Neural-network predictions for possibly hypothetical materials (not simulated directly)

trigonal Fe<sub>8</sub>GeHf<sub>3</sub> [P3m1], neutral Fe monovacancy, iron chemical potential at its upper limit
functional: ML-r2SCAN meta-GGA
defect formation energy: 1.95 eV

orthorhombic gallium fluoride [Cmcm], neutral Ga monovacancy, gallium chemical potential at its upper limit
functional: ML-r2SCAN meta-GGA
defect formation energy: 14.36 eV

Ni3Al2O6 [I4/mmm], neutral O vacancy, O-rich
functional: ML-r2SCAN meta-GGA
defect formation energy: 5.04 eV

orthorhombic Li<sub>7</sub>S<sub>2</sub>Sb [Ibam], neutral S monovacancy, sulfur chemical potential at its upper limit
functional: ML-r²SCANh
defect formation energy: 5.10 eV

SnV2NiO7 [P-1], neutral Ni vacancy, Ni-rich
functional: ML-r²SCAN+U
defect formation energy: 2.42 eV

Sc5Rh2Al4 [Pbam], neutral Sc vacancy, Sc-rich
functional: ML-r2SCAN meta-GGA
defect formation energy: 2.12 eV

GaThTe3 [R-3], neutral Te vacancy, Te-rich
functional: ML-r²SCAN+rVV10
defect formation energy: 2.85 eV

HoAl6NiC4 [Amm2, no. 38], neutral C monovacancy, C-rich conditions
functional: ML-r2SCAN meta-GGA
defect formation energy: 1.43 eV

cubic Ga<sub>2</sub>Ge<sub>3</sub>NiO [Fd-3m], neutral Ga monovacancy, gallium chemical potential at its upper limit
functional: ML-r2SCAN meta-GGA
defect formation energy: 0.79 eV

SrPd2Zn [R-3m], neutral Pd vacancy, Pd-rich
functional: ML-r2SCAN meta-GGA
defect formation energy: 1.47 eV

CaFeSi [Cmme], neutral Si vacancy, Si-rich
functional: ML-r2SCAN meta-GGA
defect formation energy: 2.94 eV

orthorhombic GaO<sub>4</sub>ScZn [Cmcm], neutral O monovacancy, oxygen chemical potential at its upper limit
functional: ML-r2SCAN meta-GGA
defect formation energy: 4.69 eV

monoclinic As<sub>4</sub>Hf<sub>2</sub>Li<sub>3</sub> [P2<sub>1</sub>/c], neutral As monovacancy, arsenic chemical potential at its upper limit
functional: ML-r2SCAN meta-GGA
defect formation energy: 2.19 eV

cubic FeZn<sub>6</sub> [Fm-3m], neutral Zn monovacancy, zinc chemical potential at its upper limit
functional: ML-r2SCAN meta-GGA
defect formation energy: 0.75 eV

GeCs3S6 [P63/mcm], neutral Ge vacancy, Ge-rich
functional: ML-r2SCAN meta-GGA
defect formation energy: 2.33 eV

rhombohedral Al<sub>2</sub>HgS<sub>2</sub> [R-3m], neutral S monovacancy, sulfur chemical potential at its upper limit
functional: ML-r²SCAN+rVV10
defect formation energy: 3.78 eV

tetragonal Al<sub>2</sub>PdSc<sub>3</sub> [P4/mmm], neutral Sc monovacancy, scandium chemical potential at its upper limit
functional: ML-r2SCAN meta-GGA
defect formation energy: 1.55 eV

Na2MgHfTiN4 [P21/m], neutral N vacancy, N-rich
functional: ML-r2SCAN meta-GGA
defect formation energy: 3.52 eV

orthorhombic Be<sub>4</sub>O<sub>6</sub>Si [C222], neutral Si monovacancy, silicon chemical potential at its upper limit
functional: ML-r2SCAN meta-GGA
defect formation energy: 14.40 eV

hexagonal BeF<sub>6</sub>Mg<sub>2</sub> [P6<sub>3</sub>mc], neutral Mg monovacancy, magnesium chemical potential at its upper limit
functional: ML-r2SCAN meta-GGA
defect formation energy: 13.86 eV

orthorhombic Al<sub>2</sub>LaO<sub>6</sub>Y [Pmc2<sub>1</sub>], neutral O monovacancy, oxygen chemical potential at its upper limit
functional: ML-r2SCAN meta-GGA
defect formation energy: 6.99 eV

Zn2V2O7 [C2/c], neutral O vacancy, O-rich
functional: ML-r2SCAN meta-GGA
defect formation energy: 4.02 eV

trigonal C<sub>9</sub>CuTl<sub>5</sub> [P321], neutral C monovacancy, carbon chemical potential at its upper limit
functional: ML-r2SCAN meta-GGA
defect formation energy: 1.98 eV

cubic AuBaCaSb [F-43m], neutral Ca monovacancy, calcium chemical potential at its upper limit
functional: ML-r²SCAN+rVV10
defect formation energy: 2.34 eV